* monoclinic cesium yttrium thorium sulfide Cs₃Y₂ThS₆ [C2/m]: ML-hybrid DFT (HSE06) predicted band gap 0.00 eV
* monoclinic gallium rhodium oxide Ga₃RhO₆ [Cm], (110)-oriented surface: ML-DFT (r2SCAN) surface energy 1.31 J/m²
* monoclinic C₂H₆N₄O [P2₁/c]: ML-r2SCAN+rVV10 formation energy -0.34 eV per atom
* hexagonal Y₈Hf₂Cu₅Pd₆ intermetallic [P6̄2m]: ML-DFT (r2SCAN) plasma frequency 2.57 eV
* Ru host with S solute at T = 400 K: ML-DFT (r2SCAN) free energy of segregation to grain boundaries -1.71 eV
* BaTiO₃/PbZrO₃ heterojunction, strained to LaGaO₃ (001): an ML model of a dielectric-dependent hybrid with spin–orbit coupling (remark: this method failed a lab check) electron barrier from the first layer into the second 0.67 eV
* monoclinic Ba₃Mn₃Tl₃BiS₁₂ [Cc]: ML-DFT (r2SCAN) static dielectric constant 20.5
* MgTiO₃(0001)–Bi(0001) interface: ML-r2SCAN+rVV10 with HSE06 band edges electron barrier 2.55 eV